ML-r2SCAN predicts that monoclinic GdNa2KBr6 [P21, no. 4] has a total magnetic moment per atom of 0.731 μ_B/atom. ML-r2SCAN gives Mn$_3$Al$_2$Fe$_{12}$Ge$_5$ [No. 148] a Fermi velocity v$_F$ (rms) of 2.43 ×10⁵ m/s. ML-r2SCAN gives La$_2$AlSi$_2$ [No. 12] an average speed of sound of 3.41 km/s. ML-r2SCAN and HSE06 gives Fr2HgF5 [P4/mmm] a band center of the strongest IR absorption of 375 1/cm. ML-r2SCAN predicts that Y$_4$Ag$_3$Au$_2$ [No. 164] has an imaginary part of the interband dielectric function at 5 eV of 6.32. ML-r2SCAN+rVV10 gives K$_2$SiP$_2$ [No. 72] an energy separation between the two lowest conduction bands of 0.44 eV. ML-r2SCAN+U predicts that Sr$_2$Mn$_2$NCl$_5$ [No. 113] has an estimated minimum direct energy gap of 2.59 eV. ML-r2SCAN gives BaThO$_3$ [No. 148] a cohesive energy per atom of 6.84 eV atom⁻¹.